Q: What does ML-DFT (r2SCAN) give for orthorhombic Pb$_{3}$Te$_{2}$ (Cmcm, No. 63)?
A: The plasma frequency is 2.44 eV.

Task: estimate the ML-DFT (r2SCAN) result for orthorhombic BaO$_{2}$Zn$_{3}$ (Cmcm, No. 63).
Answer: plasma frequency 2.31 eV

Q: What does ML-DFT (r2SCAN) give for monoclinic YRuI$_{2}$ (P2$_{1}$/m, No. 11)?
A: The plasma frequency is 1.76 eV.

Q: What does ML-DFT (r2SCAN) give for monoclinic ordered BaPt$_{3}$Sn$_{0.5}$Ge$_{0.5}$ (C2/m, No. 12)?
A: The plasma frequency is 3.03 eV.

Task: estimate the ML-DFT (r2SCAN) result for MnPdPt (I4/mmm).
Answer: plasma frequency 4.13 eV

Q: What does ML-DFT (r2SCAN) give for tetragonal Ge$_{6}$AlSi (P4/mmm, No. 123)?
A: The plasma frequency is 4.21 eV.

Task: estimate the ML-DFT (r2SCAN) result for orthorhombic TaNi$_{3}$Si$_{2}$ (Imma, No. 74).
Answer: plasma frequency 2.57 eV

Q: What does ML-DFT (r2SCAN) give for Sc12IrIn3 (P4/mmm)?
A: The plasma frequency is 1.82 eV.